None of the values below was calculated or measured; each is a machine-learned estimate of what the named method would yield. Some random noise has been added.

For reference, the ML-predicted r2SCAN+rVV10 relaxed adhesion energy (work per area to split the interface, minimized over which surface keeps the impurity) for TiN (001) deposited over 0.12 ML of C on B-terminated Ta2B (001) (remark: this method has passed no lab check, and failed one on pairs that react) is 2.3 J m-2.
Estimated relaxed work of separation (impurity left on the energetically preferred surface) for the Be (0001)/MgF2 (101) stack with S at 4.9 atoms per nm² between the layers (remark: this method failed a lab check: a work of adhesion's change between two substrates) (ML-predicted r2SCAN+rVV10): about 0.33 J m-2.
For the work of separation (relaxed separated slabs minus the joined interface, per unit area, with the impurity on its preferred side) for the interface between Sn (100) and V-terminated V2AlC (0001) containing 6.1e14 Mn atoms per square centimetre (remark: not checked against measurements), the ML-predicted r2SCAN value is 3.3 J m-2.
System: the Ta (110)/TiB (101) stack with 5.8 S atoms per square nanometre between the layers (remark: not checked against measurements); functional: ML-predicted r2SCAN; work of adhesion (energy per area to part the interface into relaxed surfaces, leaving the impurity where the energy is lower): 1.8 J m-2.
This section concerns TiAl (101)/polar orthorhombic hafnia-structured ZrO2 (210) with 4.3e14 B atoms per square centimetre between film and substrate (remark: this method failed a lab check: a work of adhesion's change between two substrates), whose interfacial work of separation (both surfaces relaxed, impurity retained by the one that binds it more strongly) in ML-predicted r2SCAN+rVV10 is 1.7 J m-2.
[ML-predicted r2SCAN] The relaxed work of separation (cost per unit area of detaching the film, with the impurity on the more favourable face) for the Ta (110)/Pd2Si (10-11) junction incorporating Ti at 1 monolayer coverage (remark: not checked against measurements) is 3.3 J m-2.
At the ML-predicted r2SCAN+rVV10 level, the relaxed work of separation (cost per unit area of detaching the film, with the impurity on the more favourable face) for a film of Os (0001) on C54-structured TiSi2 (010) with 12.3 atoms/nm² of H at the interface (remark: this method has passed no lab check, and failed one on pairs that react) is 3.0 J m-2.
Our ML-predicted r2SCAN+rVV10 estimate of the work of separation for a layer of Ta (110) on a substrate of MgO (110) with O at 0.55 monolayer coverage sandwiched between them (remark: this method failed a lab check: a work of adhesion's change between two substrates) is 1.96 J m-2.
The film-substrate work of separation (including relaxation, with the impurity remaining on the surface where it is more stable) obtained with ML-predicted r2SCAN for tetragonal zirconia-structured ZrO2 (101) covered first with 5.5e14 B atoms per square centimetre and then with Ni (001) (remark: not checked against measurements) is 1.0 J m-2.
Within ML-predicted r2SCAN+rVV10, the interfacial work of separation for Pb (001) on Ti2N (111) with B at an areal density of 11.4 nm^-2 where the two meet (remark: this method has passed no lab check, and failed one on pairs that react) comes to about 0.70 J m-2.
For the work of separation for bixbyite-structured In2O3 (110) coated with AgMg (110), with O at a dose of 7.6e14 cm^-2 at the boundary (remark: this method failed a lab check: a work of adhesion's change between two substrates), the ML-predicted r2SCAN+rVV10 value is 1.2 J m-2.
